CTeTi6 in R-3m, rhombohedral by ML-r²SCAN → formation energy per atom including spin-orbit coupling -0.43 eV per atom
Ru2Co3 in P4/nmm by ML-r²SCAN → DOS at the Fermi level 0.91 per eV per atom